Estimates, from a fitted model

# ML-estimated C_33 [gigapascals]; ML-estimated T_m [kelvins]; ML-estimated Young's modulus [GPa]; ML-estimated mean atomic volume [Å³]; ML-estimated shear modulus G [gigapascals]
Cl5NiRb3: 30, 813, 18.2, 30.0, 7.0
Zn0.89Mn0.11O2H2: 67, 814, 48.5, 10.06, 18
Pr0.06Fe1.94O3: 290, 1731, 206, 10.30, 76
PrB3F12: 54, 534, 37.7, 13.10, 15
Sr0.8Ba0.2BrF (P4/nmm, no. 129): 54, 1204, 56, 22.5, 23